Al₄Ga₃Ag (space group Imm2, #44) / ML-r²SCAN / energy of the lowest-lying plasmon 14 eV
Sn₄Cu₉Zn₃Sr₆Ge₈ (space group P3̄, #147) / ML-r²SCAN / energy of the lowest-lying plasmon 13 eV